Output of a DFT surrogate for real and hypothetical materials (not simulated directly)

Calculations on amorphous 49PbO·25BaO·13MgO·13TiO2 with ML-r2SCAN+rVV10 (remark: a learned potential made the glass) yield a density of 6.60 g/cm³.
Calculations on a Cr7Rh(110) slab (space group C2/m) with ML-DFT (r2SCAN) yield an adsorption energy of H2O by r2SCAN of -0.74 eV.
Calculations on an AgCrLaMoO8(1-10) slab (space group P-1) with ML-DFT (r2SCAN) yield a surface energy of 0.35 J/m².
Calculations on a single magnesium impurity atom in niobium with ML-DFT (r2SCAN) yield a heat of solution from its element of 0.73 eV.
Calculations on BaNd2O5Zn (space group I4/mcm) with ML-DFT (r2SCAN) yield an electronic permittivity by r2SCAN of 4.42.
With ML-r2SCAN+rVV10, we obtain for As3GeKNa4 (space group C2/c) a shear modulus of 14.7 GPa.
Calculations on monolayer GaS on Al(111) with ML-r2SCAN+rVV10 with HSE06 band edges (remark: this method failed a lab check) yield an electron barrier of 0.62 eV.
With ML-DFT (r2SCAN), we obtain for CuNbSc2 (space group P4/mmm) a predicted band gap of 0.00 eV.
With ML-DFT (r2SCAN), we obtain for CaLaNiSn2 (space group P4/nmm) a shear modulus of 32.7 GPa.
Calculations on Cu2HgZn2 (space group I4/mmm) with ML-r2SCAN+rVV10 yield a predicted band gap of 0.00 eV.
Calculations on In2Pd9Ta (space group P4/mmm) with ML-DFT (r2SCAN) yield a bulk modulus of 176 GPa.
With ML-DFT (r2SCAN), we obtain for the manganese–vanadium anti-site defect pair in MnV8 (space group I4/mmm) (charge: 0) an energy to exchange two nearby atoms of -0.08 eV.
With ML-DFT (r2SCAN), we obtain for a single arsenic impurity atom in rhodium a heat of solution from its element of -0.21 eV.
With ML-r2SCAN and r2SCAN+rVV10, we obtain for CdIn4Sb4Se (space group R3m) a static dielectric constant of 15.9.
Calculations on C6H4BrN3 (space group P21/c) with ML-r2SCAN+rVV10 yield a hole mass of 5.2 m_e.
With ML-DFT (r2SCAN), we obtain for a single aluminum impurity atom in yttrium (space group Fm-3m) a heat of solution from its element of -0.68 eV.
Calculations on Zn2AlPN4 (space group Pmn21) with ML-r2SCAN+rVV10 yield a shear modulus of 112 GPa.
Calculations on the Pt2Ge/gallium nitride (10-10) contact with ML-DFT (r2SCAN) yield an interface energy of 1.15 J/m².
Calculations on Ag2Ga2SeTe3 (space group C2) with ML-HSE06+D3 yield a formation energy of -0.36 eV per atom.
With ML-DFT (r2SCAN), we obtain for the nitrogen–tellurium anti-site defect pair in NTe5Zr4 (space group C2/m) (charge: 0) an energy to exchange two nearby atoms of 2.68 eV.
With ML-DFT (r2SCAN), we obtain for the rhodium/aluminum nitride (000-1) contact an interface energy of 2.28 J/m².
Calculations on ZnF2·H2O (space group Cmcm) with ML-DFT (r2SCAN) yield a predicted band gap of 4.82 eV.
Calculations on GeNa8O24Si3U4 (space group P3m1) with ML-DFT (r2SCAN) yield a mean electron effective mass of 29 electron masses.
With ML-r2SCAN+rVV10, we obtain for amorphous 65.4SiO2·23.5La2O3·11.1CaO (remark: a learned potential made the glass) a Young's modulus of 75 GPa.